Estimates from a network trained on simulations for possibly hypothetical materials (not calculations).

Calculations on amorphous Si31.3Y6O45.2N17.6 with ML-r2SCAN (remark: a learned potential made the glass) yield a form. energy of -2.4 eV atom⁻¹. Calculations on monolayer ZrNCl on Td-WTe2 with ML-r2SCAN+rVV10 yield a work of separation without relaxation of 0.2 J/m2. Calculations on a Zr-on-Lu antisite (Zr_Lu) in LuHf2ZrN5 (Cmcm) with ML-HSE06 (remark: further charges may be stable) yield a donor level (+/0) above E_v of 1.2 eV. With an ML model of a dielectric-dependent hybrid + SOC, we obtain for the PbTi0.75Hf0.25O3/CaHfO3 heterojunction, pseudomorphic on AgNbO3(001) (remark: this method failed a lab check) a valence band step from the second layer to the first layer of 1.3 eV.